crystal	symmetry	method	remark	result
PdLi2CuO4	P2/m	ML-r2SCAN meta-GGA	-	bulk modulus K 119 GPa
Zr3Pb7O20	Cmmm	ML-r2SCAN meta-GGA	without LO-TO splitting	ω_max(Γ) 706 cm^-1
glassy B23.3La19O46.2N11.5	-	ML-r2SCAN+rVV10	a learned potential made the glass	formation energy E_f -2.80 eV per atom
Re3WNb2Mo2	P-3	ML-r2SCAN meta-GGA	-	rigidity modulus 130 GPa